Read every value below as a machine-learned estimate of what the stated method would give, not as a calculation or measurement. Some random noise has been added.

Turning to a single Ni interstitial and an extra N atom between lattice sites on neighbouring sites in zinc-blende InP, the ML-estimated HSE06 binding energy (cost of moving the two defects far apart, all species neutral) amounts to 1.7 eV.
For bixbyite Sc2O3 containing a vacant O site and Ru at an interstitial site as nearest neighbours, we find the ML-estimated HSE06 binding energy (drop in energy from two distant neutral defects to one neutral pair) to be about 2.0 eV.
With exchange and correlation described by ML-estimated HSE06, the pair dissociation energy (energy needed to split the neutral pair into isolated neutral defects) for F occupying one O site and the Sb_O substitutional defect in adjacent positions in the rutile SnO2 lattice is 0.74 eV.
The ML-estimated HSE06 prediction for the pairing energy (isolated neutral defects minus neutral pair, positive if bound) of bixbyite In2O3 with Cl occupying one O site sitting right next to one Mn atom in an interstitial position is about -0.63 eV.
With ML-estimated HSE06, the complex binding energy (sum of the two neutral formation energies minus that of the neutral pair) for a single S atom replacing O next to Y substituting for Sc in Sc2O3 (Ia-3) is 0.3 eV.
